Surrogate-model predictions

## wurtzite GaN (P63mc), Be on Ga's site next to Lu on Ga's site
ML-HSE06 results
pair binding energy (Be_Ga^{0} + Lu_Ga^{0} → (Be_Ga-Lu_Ga)^{0}, energy cost of separating the pair): 0.31 eV

## 4H-SiC (P63mc), interstitial F next to interstitial N
surrogate HSE06 results
pair binding energy (F_i^{+} + N_i^{0} → (F_i-N_i)^{+}, energy cost of separating the pair): 1.81 eV

## m-HfO2, (Sn_Hf–As_Hf) defect complex
ML-estimated HSE06 results
pair binding energy (EF at the CBM, energy cost of separating the pair): -0.66 eV